Values estimated by a neural network for materials that may not exist (not calculations):

| Formula | Symmetry | Functional | Resistivity at 300 K [μΩ cm] |
|---|---|---|---|
| Sm2Ir3Si5 | Ibam | ML-r2SCAN | 90 |
| Nd7Ga7Si7Pt11 | P-6m2 | ML-r2SCAN | 52 |
| Mn7Zn24Co | No. 221 | ML-r2SCAN | 30.4 |
| Ti2GeSi | No. 38 | ML-r2SCAN | 24.6 |
| CaAg3In3 | No. 59 | ML-r2SCAN | 18.5 |
| TlPo2 | No. 58 | ML-PBEsol + SOC | 63 |
| CaTa2Al3B6 | P2/m | ML-r2SCAN | 17.5 |
| BaIrSi2 | No. 20 | ML-r2SCAN | 71 |
| Hf3InCe2 | No. 194 | ML-r2SCAN | 93 |
| Y9In3Fe8N14 | Pmn21 | ML-r2SCAN | 85 |
| DyYGe | No. 62 | ML-r2SCAN | 124 |
| HfPt2Zn2 | Fddd | ML-PBEsol + SOC | 35.6 |
| Sn4GeS3 | I4/mmm | ML-r2SCAN | 50 |
| CoZnB | P6/mmm | ML-PBEsol | 18.5 |
| ScNbCoAl3 | Cmm2 | ML-PBEsol | 57 |
| InPt3 | Pm-3m | ML-PBEsol + SOC | 22.0 |
| Zr2TiAl3 | No. 74 | ML-PBEsol + SOC | 43.7 |
| GeGa | No. 194 | ML-PBEsol + SOC | 19.0 |
| Ti18V2CrIn2Au | No. 9 | ML-r2SCAN | 216 |
| Pr2YAl3Cu3 | Pnma | ML-r2SCAN | 91 |
| Na5Ca2C | Pm | ML-r2SCAN | 8.3 |
| Mg2Ga5 | No. 139 | ML-PBEsol | 16.3 |
| BaCu2Ga2 | I4/mmm | ML-PBEsol | 32.9 |
| Ti5Sn3 | No. 193 | ML-r2SCAN | 84 |
| Sc3AuC | No. 140 | ML-PBEsol | 82 |
| V3Mo2Cr2 | No. 20 | ML-r2SCAN | 13.0 |
| BiPo3Te2 | No. 164 | ML-PBEsol + SOC | 50 |
| Ba6CdNi6Hg2 | No. 65 | ML-r2SCAN | 77 |
| SmTaN2 | No. 194 | ML-r2SCAN | 30.4 |
| Nb2In2Bi2Te11 | No. 12 | ML-PBEsol + SOC | 161 |
| Pt3Pd11 | Immm | ML-r2SCAN | 13.4 |
| Sc6HfMg7 | I4/mmm | ML-r2SCAN | 53 |